Neural-network predictions

Mo24Si7P (Im-3); ML-r²SCAN+rVV10; average linear thermal expansivity at T = 300 K: 6 ppm/K
amorphous BTmO3 on GaAs; ML-r²SCAN with hybrid band edges (remark: a learned potential made the glass; this method failed a lab check; 4f levels left out); conduction band offset (CBO, barrier for electrons): 2.8 eV